ML estimates for materials that may not exist (not calculations):

Calculations on ScRhPtAu (#47) with ML-r2SCAN yield a cohesive energy of the solid of 5.5 eV per atom. With ML-r2SCAN, we obtain for Mg2RuIr5Pd2 (#127) a bulk modulus under hydrostatic loading of 232 GPa. With ML-r2SCAN, we obtain for Sc4BS2 (#65) a real dielectric function ε_1(633 nm) of 2. With ML-r2SCAN, we obtain for KSbO3 (#227) an estimated direct band gap deformation potential ∂E_g,dir/∂ln V of -10.5 eV.